Machine-learning estimates for possibly hypothetical materials (not first-principles results).

With ML-r2SCAN+rVV10 with HSE06 band edges, we obtain for 1L-PtTe2 contacted by ZrSiSe (remark: this method failed a lab check) an electron barrier of 0.92 eV.
With ML-r2SCAN, we obtain for scandium carbide (Sc3C4) [#128] a bulk modulus of 144 GPa.
Calculations on tetrafluorophosphorane [#14] with ML-r2SCAN+rVV10 yield a shear modulus of 6.6 GPa.
With ML-r2SCAN, we obtain for the (10-11) CsLuN8Sc4Zr2 surface [#166] an ionization energy of 2.94 eV.
Calculations on a stack with a mixed oxide of boron (75%) and lutetium (25%) between amorphous SiO2 and amorphous HfO2 with ML-r2SCAN (remark: a learned potential made the glass; this method failed a lab check; the HfO2 is largely crystalline) yield a threshold shift of -0.185 V.
Calculations on the (10-1) intermetallic Zr6Zn16InAg surface [#13] with ML-r2SCAN yield a surface energy of 1.52 J/m².
With ML-r2SCAN, we obtain for the (001) surface of V2MnRh [P4/mmm] a work function of 3.89 eV.
With ML-r2SCAN, we obtain for a neutral O monovacancy in Ba2Ge11O24 [#1] (oxygen-rich environment) a formation energy of 3.13 eV.
With ML-r2SCAN, we obtain for a neutral O monovacancy in B2Cr4CuO16 [#2] (oxygen-rich environment) a formation energy of 1.64 eV.
Calculations on a N-on-S substitution in gallium(II) sulfide [#166] with ML-r2SCAN+rVV10 with HSE06 band edges (remark: further charges may be stable) yield a transition level above valence band (0/-1) of 0.48 eV.
With ML-r2SCAN, we obtain for LiSr3AuO6 [R-3c] a predicted band gap of 2.55 eV.
With ML-r2SCAN+rVV10, we obtain for Cs2NaPS4Se [#2] an electron effective mass of 2.12 electron masses.
Calculations on Al2AsSb3Sr2Zn [#4] with ML-HSE06 yield an electronic permittivity of 10.3.
Calculations on a chalcopyrite CuBS2 (110)/fcc Cu (110) junction, fit 4 with ML-r2SCAN+rVV10 (remark: this method failed a lab check) yield a work of separation of 1.35 J/m².
Calculations on amorphous Al59B41 oxynitride with 25% N with ML-r2SCAN (remark: a learned potential made the glass) yield a static dielectric constant of 7.21.
With ML-r2SCAN, we obtain for barium gallium germanide (Ba2Ga2Ge) [#12] a mean linear thermal expansion at 300 K of 16.8 ppm/K.
Calculations on Pt9ZnAl17 [I-4m2] with ML-r2SCAN yield a plasma frequency of 6.01 eV.
With an ML model of a dielectric-dependent hybrid with spin–orbit coupling, we obtain for Pb0.5Ba0.5HfO3/KNb0.5Ta0.5O3, pseudomorphic on AgNbO3(001) (remark: this method failed a lab check) an electron barrier from the first layer into the second of -1.35 eV.
Calculations on Pb0.5Ba0.5HfO3/BiScO3, pseudomorphic on SrHf0.75Ti0.25O3(001) with an ML model of a dielectric-dependent hybrid with spin–orbit coupling (remark: this method failed a lab check) yield an electron barrier from the first layer into the second of -0.33 eV.
Calculations on a F-on-O substitution in strontium orthogermanate [#70] (defect formation energy minimized over growth conditions) with ML-r2SCAN with HSE06 band edges (remark: further charges may be stable) yield a formation energy with Fermi level in mid gap of 0.67 eV.
With ML-r2SCAN, we obtain for Ti4ZnCuNiAu [R3m] a formation energy of -0.25 eV per atom.
Calculations on Sr4Li2Pt3O11 [P-3m1] with ML-r2SCAN yield a bulk modulus of 106 GPa.
With ML-r2SCAN+rVV10, we obtain for a (02-21) slab of cesium strontium tin selenide (Cs4SrSn3Se9) [#146] an ionization energy of 4.59 eV.
With ML-r2SCAN+rVV10 with HSE06 band edges, we obtain for tetragonal BaS3 (001) grown on tetragonal SnO2 (100) a valence offset (film less substrate) of 2.31 eV.
Calculations on H migration by the interstitial mechanism in NaRuAlH6 [F-43m] (charge: 2, path: the easiest) with ML-HSE06 on a learned potential's paths yield a migration barrier of 0.56 eV.
Calculations on molybdenum-iron-boron glass (38 at.% Mo, 13 at.% Fe and 49 at.% B) with ML-r2SCAN (remark: a learned potential made the glass) yield a formation energy of -0.08 eV/atom.
Calculations on a film of a-AlS0.6N0.6 on InGaP2 with ML-r2SCAN with hybrid band edges (remark: a learned potential made the glass; this method failed a lab check) yield an electron barrier of 1.31 eV.
Calculations on amorphous Si65Al21Y14 oxynitride with 12% N with an ML model of a learned potential yield a density of 2.88 g/cm³.
With ML-HSE06 with spin–orbit coupling, we obtain for Al0.5625Ga0.4375As0.4375Sb0.5625/AlAs on GaAs(001) (remark: this method failed a lab check) an electron barrier from the first layer into the second of -0.14 eV.
Calculations on a neutral Mg monovacancy in magnesium chromate [#14] (magnesium-rich environment) with ML-r2SCAN yield a formation energy of 9.85 eV.
With ML-r2SCAN+rVV10, we obtain for the (10-1) AsP2S3Y6 surface [#12] a surface energy of 0.91 J/m².
Calculations on an Al3Sc (111)/MgTiO3 (0001) stack with ML-r2SCAN+rVV10 with HSE06 band edges yield an electron barrier of 0.88 eV.